Formula	Space group	Method	Imaginary part of the dielectric constant due to interband transitions at 0.75 eV
Ni₂PdRu₆S₉	P4/mmm, tetragonal	ML-DFT-r2SCAN	25.5
Sr4Ca3YV8	C2/m	ML-DFT-r2SCAN	32.8
Ca₂Pt₂B	C2/c, monoclinic	ML-DFT-r2SCAN	40.4
Ag₆Cr₅Ga	Immm, orthorhombic	ML-DFT-r2SCAN	42.0
Sm₂Cu₂ZnIn₃	Cm, monoclinic	ML-DFT-r2SCAN	33.2
Hf₄Al₃Ag₂₇Ir₂	Amm2, orthorhombic	ML-DFT-r2SCAN	66
MgBaGaC	P3̄m1, trigonal	ML-DFT-r2SCAN	18.7
Sc₃TiPt₂S₂	P3m1, trigonal	ML-DFT-r2SCAN	39.9
GdNi₃	P6₃/mmc, hexagonal	ML-DFT-r2SCAN	54
CaAgP	P6̄m2, hexagonal	ML-DFT-r2SCAN	1.01
CaNbP	Pnma, orthorhombic	ML-DFT-r2SCAN	18.5
BaCu₅Si₇	Imm2, orthorhombic	ML-DFT-r2SCAN	54